Estimates, from a fitted model

# ML-estimated formation enthalpy per atom [eV atom⁻¹]; ML-estimated Debye temperature [kelvin]; ML-estimated incompressibility [GPa]
NaGaI4 is -0.88 115 11.6
Cs3LaAlBr3Cl6 is -2.27 148 15.8
SCl6 is -0.29 154 7.7
LiYCl4 (I41/a) is -2.46 255 35.3
Nb2Si6Rh21 is -0.60 371 251
FeIO is -1.05 211 35.0
Zr0.69Sc0.31O1.9009 is -3.82 591 175
GdPd2 is -0.86 233 122
Li4MoIr3O11 is -1.58 407 131
FeN0.364Tl0.546 is 0.08 220 94
YbGe3 is -0.45 292 75
Ba3Sc2H6SO12 is -2.42 342 55
InCo (P6/mmm) is -0.04 313 110
Mn2W3O8 is -2.04 384 156
ErNiAl3 is -0.60 406 99
BaWS3 is -1.46 220 51
AsCl5 is -0.59 149 7.6
Rb6Fe2Pd3Cl24 is -1.34 164 17.0
ordered Cs0.5Rb0.5I is -1.77 116 11.7
NbW2 is 0.00 337 281
Re0.17W0.83N3 is 0.06 282 62
Zr3Te4 is -1.07 242 64
GdAs12 is -0.25 263 51
Ba2Mn3Se4O16 is -1.73 305 46.8
AlBrCl2 is -1.68 148 9.5
CsSb2Se6 is -0.43 141 16.8
La6SO12 is -3.47 371 120
Na2SnBr6 is -1.28 137 13.0
Zn3Eu2 is -0.34 200 38.6
Ba2Cd4Sb5 is -0.54 191 39.9
Li2Si is -0.25 557 35.2
Sn3CaI6Br2 is -0.88 125 17.5